Crystal  Functional  Remark  Schottky barrier Φn [eV]
Ir on a β-Ga2O3(100) substrate  ML-r2SCAN with HSE06 band edges  this method failed a lab check  0.77